# Machine-learning estimates (not simulated directly)

We ran ML-DFT-r2SCAN on triclinic Y₃Mn₆Co₅Si₄Rh₈ (P1, triclinic) and found that its ρ(300 K) is 87 uOhm cm.
We ran ML-PBEsol + spin-orbit coupling on orthorhombic Ba₃ZnGa (Cmcm, orthorhombic) and found that its ρ(300 K) is 96 uOhm cm.
We ran ML-DFT-PBEsol on Hf6Zn6O (Fd-3m) and found that its ρ(300 K) is 147 uOhm cm.
When Ca2SiN2 (Cmce) is calculated with ML-DFT-r2SCAN, the ρ(300 K) is 38.6 uOhm cm.
We ran ML-DFT-r2SCAN on NdV2Ga4 (Im-3m) and found that its ρ(300 K) is 68 uOhm cm.
When cubic ZrInH₃ (Pm3̄m, cubic) is calculated with ML-DFT-r2SCAN, the ρ(300 K) is 24.2 uOhm cm.
We ran ML-DFT-r2SCAN on orthorhombic Pd₅Ti₂Al (Pbam, orthorhombic) and found that its ρ(300 K) is 77 uOhm cm.
When orthorhombic barium monogermanide (Pnma, orthorhombic) is calculated with ML-DFT-r2SCAN, the ρ(300 K) is 85 uOhm cm.
When tetragonal Mg₄ZrTiAl₄Ag₂ (P4/mmm, tetragonal) is calculated with ML-DFT-r2SCAN, the ρ(300 K) is 19.6 uOhm cm.
We ran ML-DFT-PBEsol on tetragonal BaNiS₂ (P4/nmm, tetragonal) and found that its ρ(300 K) is 62 uOhm cm.
We ran ML-DFT-r2SCAN on monoclinic Ti₂Nb₃₄Mo₃C₃₇ (P2/m, monoclinic) and found that its ρ(300 K) is 50 uOhm cm.
When La7Be2Tl2Ru3 (P6/mmm) is calculated with ML-DFT-r2SCAN, the ρ(300 K) is 144 uOhm cm.
When hexagonal LaAl₄Zn₁₀Ga₂Ni₄ (P6̄m2, hexagonal) is calculated with ML-DFT-r2SCAN, the ρ(300 K) is 17.0 uOhm cm.
When CaGdY3ZrAu9 (P2/c) is calculated with ML-DFT-r2SCAN, the ρ(300 K) is 33.7 uOhm cm.
When Zn2GaNi4Sn (Fm-3m) is calculated with ML-PBEsol + spin-orbit coupling, the ρ(300 K) is 12.1 uOhm cm.
We ran ML-DFT-PBEsol on Mg6Sn2Mo2Pd14Rh (R-3m) and found that its ρ(300 K) is 43.5 uOhm cm.
When orthorhombic MgRhB (Pnma, orthorhombic) is calculated with ML-DFT-r2SCAN, the ρ(300 K) is 27.7 uOhm cm.
When orthorhombic Zr₄GeN₂ (Cmcm, orthorhombic) is calculated with ML-DFT-r2SCAN, the ρ(300 K) is 57 uOhm cm.
We ran ML-DFT-r2SCAN on BaHg (P-1) and found that its ρ(300 K) is 80 uOhm cm.
We ran ML-DFT-r2SCAN on hexagonal LaMg₅ (P6/mmm, hexagonal) and found that its ρ(300 K) is 30.8 uOhm cm.
We ran ML-DFT-r2SCAN on orthorhombic CaCu₅Al₇ (Imm2, orthorhombic) and found that its ρ(300 K) is 10.2 uOhm cm.
When TmPd2As (Cmme) is calculated with ML-DFT-r2SCAN, the ρ(300 K) is 45.3 uOhm cm.
When tetragonal Li₇La₁₆Sm₈Mo (P4/mmm, tetragonal) is calculated with ML-DFT-r2SCAN, the ρ(300 K) is 149 uOhm cm.
When monoclinic La₇Zn₂Cu₆Ir (C2/m, monoclinic) is calculated with ML-DFT-r2SCAN, the ρ(300 K) is 122 uOhm cm.